In place of calculations or measurements, all entries below give a machine-learned model's estimate of what the named method would yield. Some random noise has been added.

System: diamond-cubic germanium containing the C_i defect attached to a vacant site bordered by three N in substitutional positions; functional: ML-predicted HSE; capture energy (drop in energy on adding one neutral interstitial to the neutral cluster): 3.5 eV.
Result for interstitial Hf in the interfacial region of YNi (relaxed from COD 2106095)/Si(100) (remark: an idealized interface), ML-predicted r²SCAN level, segregation energy (minimum dopant energy over interface sites minus its energy within the semiconductor): -3.0 eV.
Entry for an interface between K (bcc) and Si(100) containing substitutional In on the Si site (remark: an idealized interface): ML-predicted r²SCAN best-site segregation energy (interface minus semiconductor interior) = about -1.7 eV.
The value we adopt for the ML-predicted HSE pair binding energy (neutral defects, positive = bound) of a defect pair of a Be substitutional and a vanadium substitutional in germanium (Ge) is about 0.7 eV.
For Bi on Hf's site next to interstitial Mo in HfSiO4 (I41/amd), we find the ML-predicted HSE binding energy E_b for neutral pair from neutral constituents (positive = bound) to be 2.5 eV.
If ML-predicted HSE is used for a defect pair of a B interstitial and a Br atom occupying an O lattice site ($\mathrm{B_{i}}$–$\mathrm{Br_{O}}$) in rhombohedral AlLaO$_3$ (No. 167), the resulting pair binding energy (energy cost of separating the pair) for neutral defects is about -0.37 eV.
Method: ML-predicted HSE; property: pair binding energy for neutral defects (> 0 is attractive); structure: Sb on Ti's site next to interstitial S in rutile TiO2 (P42/mnm); value: about 1.73 eV.
Note on an interface holding 7.0e14 atoms/cm² of H between Rh(001) and rutile-type SnO2(110) (remark: this method failed a lab check: a work of adhesion's change between two substrates): work of separation (relaxed separated slabs minus the joined interface, per unit area, with the impurity on its preferred side) with ML-predicted r2SCAN+rVV10 is 1.1 J/m².
